Machine-learning estimates, not calculations

film of In(101) on MgTiO₃(0001); ML-r2SCAN+rVV10 (remark: this method failed a lab check: a work of adhesion's change between two substrates); work of separation 0.58 J/m²
Ba₂Nb₅O₉(001)/KH(100); ML-r2SCAN+rVV10 (remark: this method failed a lab check: work of separation); work of separation 1.79 J/m²
HoHg(100)/hexagonal GaN(101̄0); ML-r2SCAN+rVV10 (remark: this method failed a lab check: work of separation); work of separation 2.91 J/m²
R-3m PdCoO2(0001) on I4/mcm Ta2Ni(110); ML-r2SCAN+rVV10; work of separation 6.27 J/m²
Im-3m W(111) on Pnma Ru2Si(001); ML-r2SCAN+rVV10; work of separation 5.6 J/m²
I4/mcm Hf2Si(101) on Pcca BiGaO3(100); ML-r2SCAN+rVV10 (remark: this method failed a lab check: work of separation); work of separation 3.02 J/m²
Er(0001)/NbB₂(101̄1); ML-r2SCAN+rVV10; work of separation 3.47 J/m²
P4/mmm TiAl(101) on F-43m YPtSb(100); ML-r2SCAN+rVV10 (remark: this method failed a lab check: work of separation); work of separation 2.11 J/m²
ThP(100)/InSe(0001) [P6₃/mmc]; ML-r2SCAN+rVV10 (remark: this method failed a lab check: work of separation); work of separation 0.62 J/m²
Sr₂NBr(0001)/RbLuS₂(0001); ML-r2SCAN+rVV10; work of separation 0.26 J/m²
Tm(101̄0)/Ru(101̄0); ML-r2SCAN+rVV10; work of separation 4.57 J/m²
TaB₂(101̄1)/Sb₂Te₃(0001); ML-r2SCAN+rVV10 (remark: this method failed a lab check: work of separation); work of separation 0.74 J/m²
LaRh(001)/LiI(100); ML-r2SCAN+rVV10 (remark: this method failed a lab check: work of separation); work of separation 0.63 J/m²
triclinic HfZrO₄(001) [baddeleyite (001)]/FeSi₂(010); ML-r2SCAN+rVV10; work of separation 1.25 J/m²
Mo₂B(001)/Zr₅Te₄(110); ML-r2SCAN+rVV10; work of separation 2.17 J/m²
TmAu(100)/CoPt(001); ML-r2SCAN+rVV10; work of separation 4.02 J/m²
AuZn(111)/Cu₃PSe₄(010); ML-r2SCAN+rVV10 (remark: this method failed a lab check: work of separation); work of separation 1.04 J/m²
LaMg₃(111)/Mg₃Sb₂(0001); ML-r2SCAN+rVV10 (remark: this method failed a lab check: work of separation); work of separation 1.41 J/m²
Cr(100)/Ba₃P₄(100); ML-r2SCAN+rVV10 (remark: this method failed a lab check: work of separation); work of separation 2.22 J/m²
Co(0001) on OsO2(101) (rutile structure); ML-r2SCAN+rVV10 (remark: this method has passed no lab check, and failed one on pairs that react); work of separation 2.96 J/m²
CdCN₂(011̄2)/GeAsSe(001); ML-r2SCAN+rVV10; work of separation 0.29 J/m²
TaNi₂(001)/SrAgP(0001); ML-r2SCAN+rVV10 (remark: this method failed a lab check: work of separation); work of separation 2.71 J/m²
PdCoO₂(011̄5)/NiSi(001); ML-r2SCAN+rVV10; work of separation 3.43 J/m²
V(110)/Zr₅Te₆(112̄0); ML-r2SCAN+rVV10; work of separation 2.77 J/m²